S in Ni at 650 K; ML-DFT-r2SCAN; intergranular segregation free energy: -1.23 eV